Machine-learning estimates, not calculations

When a defect pair of Ti-site Mg and a Co interstitial defect (Mg$_{\mathrm{Ti}}$–Co$_{\mathrm{i}}$) in anatase TiO$_2$ in I4$_1$/amd is calculated with ML-hybrid DFT (HSE06), the binding energy of the complex ((Mg$_{\mathrm{Ti}}$–Co$_{\mathrm{i}}$)$^{×}$ from Mg$_{\mathrm{Ti}}$′′ + Co$_{\mathrm{i}}^{••}$, energy released on pairing) is 0.68 eV.
When a defect pair of Mo-site Y and an O interstitial defect (Y$_{\mathrm{Mo}}$–O$_{\mathrm{i}}$) in molybdenite (MoS$_2$) in P6$_3$/mmc is calculated with ML-estimated hybrid DFT (HSE06), the binding energy of the complex (neutral defects, energy released on pairing) is 0.47 eV.
We ran estimated hybrid DFT (HSE06) on Na on Ga's site next to Zn on Ga's site in wurtzite GaN in P63mc and found that its binding energy of the complex (E$_F$ = E$_v$ + E$_g$/2, energy released on pairing) is -0.61 eV.
We ran ML-estimated hybrid DFT (HSE06) on a defect pair of Hf-site Si and a K interstitial defect (Si$_{\mathrm{Hf}}$–K$_{\mathrm{i}}$) in ferroelectric orthorhombic HfO$_2$ and found that its binding energy of the complex (neutral defects, energy released on pairing) is 1.74 eV.
When a defect pair of Sn-site C and a Co interstitial defect (C$_{\mathrm{Sn}}$–Co$_{\mathrm{i}}$) in romarchite (SnO) is calculated with estimated hybrid DFT (HSE06), the binding energy of the complex ((C$_{\mathrm{Sn}}$–Co$_{\mathrm{i}}$)$^{••}$ from C$_{\mathrm{Sn}}^{×}$ + Co$_{\mathrm{i}}^{••}$, energy released on pairing) is 1.02 eV.
We ran surrogate hybrid DFT (HSE06) on a defect pair of Si-site As and C-site S (AsSi–SC) in 4H-SiC and found that its binding energy of the complex ((As$_{\mathrm{Si}}$–S$_{\mathrm{C}}$)$^{•}$ from As$_{\mathrm{Si}}^{•}$ + S$_{\mathrm{C}}^{×}$, energy released on pairing) is 1.05 eV.
We ran ML-hybrid DFT (HSE06) on a defect pair of Ga-site Ca and Ga-site Si (CaGa–SiGa) in zinc-blende GaAs in F$\bar{4}$3m and found that its binding energy of the complex (neutral defects, energy released on pairing) is 1.73 eV.
When interstitial Be next to interstitial Zn in wurtzite ZnO in P63mc is calculated with ML-estimated hybrid DFT (HSE06), the binding energy of the complex (neutral defects, energy released on pairing) is -0.55 eV.
We ran ML-hybrid DFT (HSE06) on a defect pair of W-site Y and a vanadium interstitial defect in 2H-WS$_2$ in P6$_3$/mmc and found that its binding energy of the complex (p-type limit, E$_F$ = E$_v$, energy released on pairing) is 1.3 eV.
When a defect pair of O-site F and Cu-site Mg (FO–MgCu) in Cu$_2$O in Pn$\bar{3}$m is calculated with ML-predicted hybrid DFT (HSE06), the binding energy of the complex ((F$_{\mathrm{O}}$–Mg$_{\mathrm{Cu}}$)$^{×}$ from F$_{\mathrm{O}}$′ + Mg$_{\mathrm{Cu}}^{•}$, energy released on pairing) is 1.2 eV.
When La on Ga's site next to Nb on Ga's site in β-Ga2O3 in C2/m is calculated with ML-estimated hybrid DFT (HSE06), the binding energy of the complex ((La$_{\mathrm{Ga}}$–Nb$_{\mathrm{Ga}}$)$^{×}$ from La$_{\mathrm{Ga}}^{×}$ + Nb$_{\mathrm{Ga}}^{×}$, energy released on pairing) is 0.15 eV.
When a defect pair of Si-site Ga and a vacant O site (GaSi–VO) in HfSiO$_4$ in I4$_1$/amd is calculated with ML-estimated hybrid DFT (HSE06), the binding energy of the complex ((Ga$_{\mathrm{Si}}$–Va$_{\mathrm{O}}$)$^{••}$ from Ga$_{\mathrm{Si}}^{×}$ + Va$_{\mathrm{O}}^{••}$, energy released on pairing) is 1.29 eV.
When a defect pair of Zn on a lattice site and a Mn interstitial defect (Zn$_{\mathrm{Ge}}$–Mn$_{\mathrm{i}}$) in diamond-cubic Ge in Fd$\bar{3}$m is calculated with ML-hybrid DFT (HSE06), the binding energy of the complex ((Zn$_{\mathrm{Ge}}$–Mn$_{\mathrm{i}}$)$^{×}$ from Zn$_{\mathrm{Ge}}$′′ + Mn$_{\mathrm{i}}^{••}$, energy released on pairing) is 1.46 eV.
When a defect pair of a vacant O site and a Mn interstitial defect (Va$_{\mathrm{O}}$–Mn$_{\mathrm{i}}$) in alpha-quartz GeO$_2$ is calculated with ML-hybrid DFT (HSE06), the binding energy of the complex ((Va$_{\mathrm{O}}$–Mn$_{\mathrm{i}}$)′ from Va$_{\mathrm{O}}^{×}$ + Mn$_{\mathrm{i}}$′, energy released on pairing) is 0.79 eV.
We ran surrogate hybrid DFT (HSE06) on a defect pair of Si-site B and Si-site In (BSi–InSi) in beta-Si$_3$N$_4$ and found that its binding energy of the complex ((B$_{\mathrm{Si}}$–In$_{\mathrm{Si}}$)$^{×}$ from B$_{\mathrm{Si}}^{×}$ + In$_{\mathrm{Si}}^{×}$, energy released on pairing) is 0.9 eV.
When interstitial Cu next to interstitial Mn in diamond cubic Si in Fd-3m is calculated with ML-estimated hybrid DFT (HSE06), the binding energy of the complex (E$_F$ = E$_v$ + E$_g$/2, energy released on pairing) is 0.15 eV.
We ran estimated hybrid DFT (HSE06) on a defect pair of In-site La and In-site Na (LaIn–NaIn) in c-In$_2$O$_3$ and found that its binding energy of the complex (Fermi level at the host's own trapped hole's level, energy released on pairing) is 0.55 eV.
We ran surrogate hybrid DFT (HSE06) on a defect pair of P-site F and P-site Se (FP–SeP) in zinc-blende GaP in F$\bar{4}$3m and found that its binding energy of the complex (neutral defects, energy released on pairing) is 1.06 eV.
When a defect pair of a vacant Si site and a N interstitial defect (Va$_{\mathrm{Si}}$–N$_{\mathrm{i}}$) in low quartz (SiO$_2$) is calculated with ML-estimated hybrid DFT (HSE06), the binding energy of the complex ((Va$_{\mathrm{Si}}$–N$_{\mathrm{i}}$)$^{×}$ from Va$_{\mathrm{Si}}^{×}$ + N$_{\mathrm{i}}^{×}$, energy released on pairing) is 4.11 eV.
When a defect pair of Ga-site Al and a Ga antisite on the Zn site (AlGa–GaZn) in InGaZnO$_4$ in P2/m (an ordered alloy) is calculated with estimated hybrid DFT (HSE06), the binding energy of the complex ((Al$_{\mathrm{Ga}}$–Ga$_{\mathrm{Zn}}$)$^{•}$ from Al$_{\mathrm{Ga}}^{×}$ + Ga$_{\mathrm{Zn}}^{•}$, energy released on pairing) is 0.02 eV.
We ran ML-hybrid DFT (HSE06) on Sb on Sn's site next to interstitial F in rutile SnO2 in P42/mnm and found that its binding energy of the complex ((Sb$_{\mathrm{Sn}}$–F$_{\mathrm{i}}$)$^{•}$ from Sb$_{\mathrm{Sn}}^{•}$ + F$_{\mathrm{i}}^{×}$, energy released on pairing) is -0.01 eV.
When a defect pair of Si-site Al and Zr-site Ta (AlSi–TaZr) in ZrSiO$_4$ in I4$_1$/amd is calculated with ML-estimated hybrid DFT (HSE06), the binding energy of the complex ((Al$_{\mathrm{Si}}$–Ta$_{\mathrm{Zr}}$)$^{×}$ from Al$_{\mathrm{Si}}$′ + Ta$_{\mathrm{Zr}}^{•}$, energy released on pairing) is 0.49 eV.
When a defect pair of B-site Cd and B-site Ta (CdB–TaB) in hexagonal BN is calculated with ML-predicted hybrid DFT (HSE06), the binding energy of the complex ((Cd$_{\mathrm{B}}$–Ta$_{\mathrm{B}}$)$^{•}$ from Cd$_{\mathrm{B}}$′ + Ta$_{\mathrm{B}}^{••}$, energy released on pairing) is 2.27 eV.
We ran surrogate hybrid DFT (HSE06) on a defect pair of O-site Br and O-site F (BrO–FO) in sapphire (Al$_2$O$_3$) and found that its binding energy of the complex ((Br$_{\mathrm{O}}$–F$_{\mathrm{O}}$)′′ from Br$_{\mathrm{O}}$′ + F$_{\mathrm{O}}$′, energy released on pairing) is 1.43 eV.